crystal	space group	case	functional	remark	result
triclinic Ba3Co2WO9	#1	at 300 K	ML-r²SCAN+U	-	isotopically pure κph 2.93 W/mK
amorphous Si81Y12Ti7 oxide	-	-	ML-r²SCAN+rVV10	a learned potential made the glass	mass density 2.66 g/cc
rhombohedral AlInNiSnIr2	#166	-	ML-r²SCAN	-	B0 167 GPa
orthorhombic ScSnBi	#63	-	ML-r²SCAN	-	shear modulus 33.5 GPa
cubic GdAu2Ag	#225	-	ML-r²SCAN	-	formation energy from the elements -0.57 eV atom⁻¹
rhombohedral Bi	#166	gold dissolved at low concentration	ML-r²SCAN+rVV10	-	solution energy E_sol (elemental solute reference) 0.82 eV
monoclinic TlAl3(BO3)4	#15	-	ML-HSE	-	predicted energy gap 3.77 eV
Na6SrO4	P42/nmc	-	ML-HSE	-	predicted energy gap 3.35 eV
AgMg(110) on KBr(110) (rock salt structure)	-	-	ML-r²SCAN+rVV10 with HSE06 band edges	-	Ec − EF at the interface 1.82 eV
tetragonal Sr4Zn2NiPt	#99	-	ML-r²SCAN	-	ρ(300 K) 27.2 micro-ohm cm
triclinic C16H17NPd3Te	#2	-	ML-r²SCAN+rVV10	-	effective mass of holes 5.7 m_0
hexagonal La3CdGaS7	#173	-	ML-r²SCAN	-	effective mass of holes 1.48 m_0
monoclinic HfO2	#14	Li_i	ML-HSE	further charges may be stable	trap level Et − Ev (+/0) 5.37 eV
rhombohedral Li4BaSb2	#166	-	ML-r²SCAN+rVV10	-	formation energy from the elements -0.92 eV atom⁻¹
orthorhombic Zn2BeO3	#44	N_O	ML-HSE	further charges may be stable	trap level Et − Ev (0/-) 1.87 eV
NaMgGa4HAu	P1	(011) surface	ML-r²SCAN	-	surface energy per unit area 0.64 J/m^2
Sr4SbPBr2	P2/m	-	ML-r²SCAN+rVV10	-	effective mass of holes 0.90 m_0
tetragonal TlSr2Nb3O10	#123	-	ML-r²SCAN	-	effective mass of holes 2.23 m_0
orthorhombic Au2O(TeO3)2	#32	H_i	ML-HSE	further charges may be stable	trap level Et − Ev (+/0) 2.09 eV
KAgBr6	P-1	-	ML-r²SCAN+rVV10	-	effective mass of holes 1.56 m_0
monoclinic La2CrTe4	#12	-	ML-GGA-PBEsol	-	formation energy from the elements -1.03 eV atom⁻¹
tetragonal Ag2CdSiO4	#82	-	ML-HSE06 with spin-orbit coupling where it matters	-	electron effective mass m* 0.33 m_0
cubic Mn	#217	tin dissolved at low concentration	ML-r²SCAN	-	solution energy E_sol (elemental solute reference) -0.26 eV
amorphous SnO2–BaO–SiO2 (74 mol% SnO2, 16 mol% BaO, 10 mol% SiO2)	-	-	ML-r²SCAN with HSE06's shift	a learned potential made the glass; this method failed a lab check	predicted E_Tauc 2.80 eV
FrSr3TlI3Br5	Cm	-	ML-r²SCAN+rVV10	-	predicted energy gap 4.22 eV
amorphous Al0.6Y0.4O1.5 on GaN	-	-	ML-r²SCAN with hybrid band edges	a learned potential made the glass; this method failed a lab check	conduction band offset (Al0.6Y0.4O1.5 relative to GaN) 2.01 eV
Mn5Ge2	Ibam	(001) surface	ML-r²SCAN	-	E_vac − EF 4.12 eV
trigonal Mg11AlP4Rh4	#156	-	ML-r²SCAN	-	ρ(300 K) 45.7 micro-ohm cm
orthorhombic Ba5LaS3O3	#66	-	ML-r²SCAN+rVV10	without LO-TO splitting	highest phonon wavenumber at q = 0 (without LO–TO splitting) 405 1/cm
trigonal CaCdZnSb2	#156	-	ML-G0W0 with spin-orbit coupling	-	predicted energy gap 0.52 eV
rhombohedral CeHf3N4 (11-26) surface	#166	-	ML-r²SCAN	-	E_vac − EF 2.47 eV
Fm-3m Ag(111) deposited on Pnnm FeP2(010)	-	-	ML-r²SCAN+rVV10 with HSE06 band edges	this method failed a lab check	Ec − EF at the interface 0.38 eV